Please note that all values here are machine-learned estimates of the indicated method's results, not actual calculations or measurements. Some random noise has been added.

In the case of Ni on Zn's site next to Si on Se's site in zinc-blende ZnSe (F-43m), the association energy (neutral defects, positive if bound) from ML-predicted HSE06 is about 2.90 eV.
System: P substituting for Si at the interface of Si(001) with an overlayer of Ag3Sn (remark: an idealized interface); functional: ML-predicted r²SCAN; segregation energy per dopant atom: about -0.5 eV.
Within ML-predicted r²SCAN, the interface segregation energy for the S-on-Si substitution at the interface that Si(001) forms with YGa6 (remark: an idealized interface) comes to -2.52 eV.
In the ML-predicted r²SCAN description of the Ta interstitial at the Ge(110) face beneath a layer of NiSi (remark: an idealized interface), the segregation energy (energy change on moving the dopant from inside the semiconductor to its most stable interface site) is -3.0 eV.
With the ML-predicted r²SCAN functional, the minimum segregation energy (interface minus semiconductor interior, at the most favourable site) for Te at a site normally held by Si in the interfacial region of Mg2La/Si(111) (remark: an idealized interface) works out to -2.1 eV.
For reference, the ML-predicted HSE06 pair binding energy (positive if bound) for neutral pair from neutral constituents for a defect pair of a La substitutional and a Ta substitutional in diamond-cubic germanium is 2.97 eV.
The table lists the ML-predicted r²SCAN segregation energy for one Sn atom in place of a host Si atom at the plane of contact between BaGe and Si(111) (remark: an idealized interface) as about -0.66 eV.
The ML-predicted HSE06 value of the binding energy (positive if they attract) (between neutral defects) for the complex formed by a B vacancy and Cu at the B position in hexagonal boron nitride is about 3.7 eV.
Applied to the Mg_Si substitutional defect placed at the a-Ho2Si2O7-on-Si(001) interface (remark: an idealized interface; a learned potential made the glass), ML-predicted r²SCAN gives the bulk-to-interface segregation energy as about -1.4 eV.
The value we adopt for the ML-predicted HSE06 pair binding energy for neutral pair from neutral constituents (isolated defects minus complex) of the oxygen vacancy paired with selenium substituting for oxygen in beta-gallium sesquioxide (C2/m) is -0.5 eV.
[ML-predicted r²SCAN] The segregation energy (best interface site versus semiconductor bulk, negative values favour pile-up) for the a-HfO2/Si(001) heterointerface hosting an extra H atom between lattice sites (remark: an idealized interface; a learned potential made the glass) is -1.7 eV.
